NbPtRuIr (No. 47) | ML-DFT-r2SCAN | interband contribution to ε2 at 3 eV 34.1
Ba2Al3 (C2/c) | ML-DFT-r2SCAN | interband contribution to ε2 at 3 eV 12.9
YPt₆Sn₄ (No. 10) | ML-DFT-r2SCAN | interband contribution to ε2 at 3 eV 12.1
Y₃Mg₂Fe₄Ag₁₂Te₆ (No. 63) | ML-DFT-r2SCAN | interband contribution to ε2 at 3 eV 13.1
Pd4LiGa (P4/ncc) | ML-DFT-r2SCAN | interband contribution to ε2 at 3 eV 9.9
PrIr₂Pt₅ (No. 71) | ML-DFT-r2SCAN | interband contribution to ε2 at 3 eV 15.2
ScMn2Pt (P4/mmm) | ML-DFT-r2SCAN | interband contribution to ε2 at 3 eV 11.6
YPd₃Sn₂ (No. 183) | ML-DFT-r2SCAN | interband contribution to ε2 at 3 eV 10.6
Zr₃Pt (No. 223) | ML-DFT-r2SCAN | interband contribution to ε2 at 3 eV 10.7
Rh7Al2 (P-3m1) | ML-DFT-r2SCAN | interband contribution to ε2 at 3 eV 14.7
Y₃Pt₄Al₄ (No. 217) | ML-DFT-r2SCAN | interband contribution to ε2 at 3 eV 9.8
Fe₃Ir₇Ge₄ (No. 12) | ML-DFT-r2SCAN | interband contribution to ε2 at 3 eV 18.6
Ti4PtIn5 (P4/m) | ML-DFT-r2SCAN | interband contribution to ε2 at 3 eV 14.0
NbV₆Zn₂₂Ir₈ (No. 44) | ML-DFT-r2SCAN | interband contribution to ε2 at 3 eV 17.7
Hf₅Ni₁₁Sn₄Mo (No. 1) | ML-DFT-r2SCAN | interband contribution to ε2 at 3 eV 16.9
YRhPO (P4/nmm) | ML-DFT-r2SCAN | interband contribution to ε2 at 3 eV 9.0
Y6SbAs2S3 (C2/m) | ML-r²SCAN+rVV10 | interband contribution to ε2 at 3 eV 6.99
SrY₅Se₆ (No. 12) | ML-DFT-r2SCAN | interband contribution to ε2 at 3 eV 0.96
MnZrIr2 (Fm-3m) | ML-DFT-r2SCAN | interband contribution to ε2 at 3 eV 17.8
Ga₂PdIn (No. 11) | ML-DFT-r2SCAN | interband contribution to ε2 at 3 eV 11.9
V2Ir2Pd5Ru2Rh5 (Immm) | ML-DFT-r2SCAN | interband contribution to ε2 at 3 eV 17.9
TiZn₂Cu (No. 123) | ML-DFT-r2SCAN | interband contribution to ε2 at 3 eV 13.2
Ca₂PtAs₂ (No. 12) | ML-r²SCAN+rVV10 | interband contribution to ε2 at 3 eV 10.5
Rh₂C (No. 63) | ML-DFT-r2SCAN | interband contribution to ε2 at 3 eV 16.0